Nb8Fe2PdTi4 (space group I-42m)
functional: ML-r²SCAN
predicted band gap Eg: 0.00 eV